# Machine-learning estimates for materials that may not exist (not first-principles results)

Calculations on the TiNi/H-terminated diamond(100) contact with ML-r²SCAN yield an areal energy density of the interface of 2.1 J/m². Calculations on a-Hf0.41Zr0.33Ta0.26O2.13 with ML-r2SCAN with HSE06's shift (remark: a learned potential made the glass; this method failed a lab check) yield an estimated band gap energy by the Tauc method of 4.9 eV. Calculations on cubic HfRu(100)/cubic CaTe(100) with ML-r2SCAN+rVV10 (remark: this method failed a lab check) yield a work of separation W_sep of 1.7 J/m². With ML-r2SCAN+rVV10 with HSE06 band edges, we obtain for monolayer PdSe2 on Sn(101) (remark: this method failed a lab check) a Schottky barrier to the conduction band of 0.7 eV. With ML-HSE, we obtain for rhombohedral Mg3Sc4O9 (R3) (remark: without LO-TO splitting) a highest optical phonon frequency at Γ of 686 cm⁻¹. With ML-r2SCAN+U and HSE06, we obtain for rhombohedral Sr6YCr(BO3)6 (R-3) a high-frequency relative permittivity of 3.0. Calculations on the trigonal InSiTe3(0001)/tetragonal SrAu2O4(112) interface with ML-r2SCAN+rVV10 with HSE06 band edges yield a valence band discontinuity ΔEv (positive if higher in InSiTe3) of 1.3 eV. Calculations on trigonal Mg3CuZn2Sn3 (P3m1) with ML-r²SCAN yield a formation enthalpy of -0.1 eV atom⁻¹. Calculations on cubic KMgBO3 (P2_13) with ML-HSE yield a high-frequency relative permittivity of 2.3. With ML-BEEF-vdW, on RPBE's structures, we obtain for tetragonal Si3Pt7Rh2(001) surface (I-42m) a BEEF-vdW oxygen adsorption energy E_ads of 1.0 eV. With ML-HSE, we obtain for cubic Li6TiCl8 (Fm-3m) a high-frequency relative permittivity of 2.9. With ML-r2SCAN+rVV10 with HSE06 band edges, we obtain for the PbWO4(101)/V(110) interface a Schottky barrier to the conduction band of 1.2 eV.